Surrogate-model predictions

Im-3m Na(110) on R-3 YI3(0001)
functional: ML-estimated r2SCAN+rVV10
remark: this method failed a lab check: work of separation
work of separation: 0.18 J/m²

cubic NiMnSb(110) on a tetragonal Ni3P(100) substrate
functional: ML-estimated r2SCAN+rVV10
work of separation: 2.86 J/m²

Cd(0001) coating on ScN(001)
functional: ML-estimated r2SCAN+rVV10
remark: this method failed its lab check
work of separation: 0.74 J/m²

L21 Co2MnAl(100) on an antifluorite K2Te(110) substrate
functional: ML-estimated r2SCAN+rVV10
remark: this method failed a lab check: work of separation
work of separation: 0.91 J/m²